1. c-BN(110) with an AgAlSe2(110) overlayer, fit 2: ML-r2SCAN+rVV10 with HSE06 band edges valence offset (film less substrate) 1.63 eV
2. CuGaSe2(110) with a PbF2(111) overlayer: ML-r2SCAN+rVV10 with HSE06 band edges valence offset (film less substrate) -2.84 eV
3. GaGeTe(0001) with an AlF3(01-12) overlayer, fit 2: ML-r2SCAN+rVV10 with HSE06 band edges valence offset (film less substrate) -7.25 eV
4. TiO2(110) (P42/mnm) with a SrCN2(01-12) overlayer: ML-r2SCAN+rVV10 with HSE06 band edges valence offset (film less substrate) 1.12 eV
5. Ba3As2O8(01-12) with a LuTaO4(11-1) overlayer: ML-r2SCAN+rVV10 with HSE06 band edges valence offset (film less substrate) 0.34 eV
6. ZnO(10-10) with a NaBr(100) overlayer: ML-r2SCAN+rVV10 with HSE06 band edges valence offset (film less substrate) -0.65 eV
7. BaMg2P2(0001) with a Bi2Te3(0001) overlayer: ML-r2SCAN+rVV10 with HSE06 band edges valence offset (film less substrate) -0.68 eV
8. I41/a SrWO4(001) on Pm-3m BaSnO3(110), fit 2: ML-r2SCAN+rVV10 with HSE06 band edges valence offset (film less substrate) -0.65 eV
9. P-43m Cu3NbSe4(110) on I-42m Cu2CdSiTe4(001): ML-r2SCAN+rVV10 with HSE06 band edges valence offset (film less substrate) -0.52 eV
10. MgTe2O5(010) with a SiGe(110) overlayer: ML-r2SCAN+rVV10 with HSE06 band edges valence offset (film less substrate) 1.57 eV
11. ZrS3(001) with a cubic CdSe(110) overlayer: ML-r2SCAN+rVV10 with HSE06 band edges valence offset (film less substrate) 0.66 eV
12. Ge(100) with a Ba3GeO(010) overlayer: ML-r2SCAN+rVV10 with HSE06 band edges valence offset (film less substrate) -0.16 eV
13. SrMg2As2(0001) with a CaS(100) overlayer: ML-r2SCAN+rVV10 with HSE06 band edges valence offset (film less substrate) -1.72 eV
14. MgAl2Se4(0001) with a Ca4Bi2O(001) overlayer: ML-r2SCAN+rVV10 with HSE06 band edges valence offset (film less substrate) 1.96 eV
15. InP(100) with a Ge(110) overlayer, fit 4: ML-r2SCAN+rVV10 with HSE06 band edges valence offset (film less substrate) 0.91 eV
16. F-43m BeS(110) on I41/amd ZrSiO4(100): ML-r2SCAN+rVV10 with HSE06 band edges valence offset (film less substrate) 2.77 eV